formula, symmetry, case, theory, remark, result
La3Lu on amorphous Al2O3, -, -, ML-r2SCAN meta-GGA, a learned potential made the glass; this method failed a lab check, effective work function 3.4 eV
amorphous Sb20P12Se68, -, -, ML-r2SCAN meta-GGA, a learned potential made the glass, static relative permittivity 19
orthorhombic InNd₃O₆, "Cmc2₁, #36", -, ML-r²SCAN+U and HSE06, -, static ε_r 15
orthorhombic O₆RbW₂, "Pmma, #51", (001) surface plane, ML-r2SCAN meta-GGA, -, electron work function 3.9 eV
CaCu3Sn4O12, Im-3, -, ML-r2SCAN meta-GGA, -, electron effective mass 7 m0
hexagonal N₄Si₂Ti, "P6₃/mmc, #194", -, ML-G0W0 with spin-orbit coupling, -, predicted E_gap 2.1 eV
monoclinic Ni₅Pt₆, "P2/m, #10", (012) surface plane, ML-r2SCAN meta-GGA, -, electron work function 5.1 eV
amorphous Al₂O₃/BiGa interface, -, -, ML-r2SCAN meta-GGA, a learned potential made the glass; this method failed a lab check, effective work function 4.2 eV
tetragonal Ca₁₂InPd₃Zn₁₅, "I4/mmm, #139", -, ML-r2SCAN meta-GGA, -, formation enthalpy -0.4 eV per atom
cubic Cr₄CuInS₈, "F-43m, #216", -, ML-HSE06 hybrid DFT, -, high-frequency relative permittivity 8
amorphous HfO₂/crystalline VWN₂ interface, -, -, ML-r2SCAN meta-GGA, a learned potential made the glass, unrelaxed work of separation 2.3 J/m2
a-GeAsSeS (atomic ratio Ge:As:Se:S = 24:8:44:24), -, -, ML-r2SCAN meta-GGA, a learned potential made the glass, static relative permittivity 7.4
tetragonal As₂SiZn, "I-42d, #122", (101) surface plane, ML-RPBE, -, DFT-RPBE adsorption energy E_ads of N 0.8 eV
LaCu₂/Ga₂AsP(001) stack, -, -, ML-r²SCAN with HSE06 band edges, this method failed a lab check, electron Schottky barrier 0.8 eV
ScAg2Sb, P4/mmm, -, ML-r2SCAN meta-GGA, -, electrical resistivity at 300 K 23 μΩ cm
Ga6Te5Se, Cmc21, -, ML-HSE06 hybrid DFT, -, predicted E_gap 1.3 eV
Fm-3m SrO(100) on C2/m BiSe2(10-1), -, -, ML-r²SCAN+rVV10 with HSE06 band edges, -, VBO (film − the substrate) -1.0 eV
Pb(001)–WO₃(−101) (monoclinic tungsten trioxide structure) interface, -, -, ML-r²SCAN+rVV10 with HSE06 band edges, -, electron Schottky barrier 0.1 eV
monoclinic AsAuO₄, "C2/c, #15", Ge_As, ML-DD-RSH-CAM, further charges may be stable, (−/0) level relative to the valence band maximum 2.4 eV
triclinic Ag₄KLa₈Li₃O₁₆, "P1, #1", -, ML-r2SCAN meta-GGA, -, ε_elec from r2SCAN 4.4
triclinic Cd₂CoO₅Y, "P-1, #2", -, ML-r²SCAN+U, -, effective mass of holes 3.1 m0
Cu₃TaSe₄(110) with a Mo₃Te₄(10-11) overlayer, -, -, ML-r²SCAN+rVV10 with HSE06 band edges, this method failed a lab check, electron Schottky barrier 1.7 eV
monolayer ZrS2 on Rh(111), -, -, ML-r²SCAN+rVV10, -, unrelaxed work of separation W_sep 1.9 J/m2
fcc Cu, -, dilute Mn dopant, ML-r2SCAN meta-GGA, -, heat of solution with respect to the pure elemental solute 0.2 eV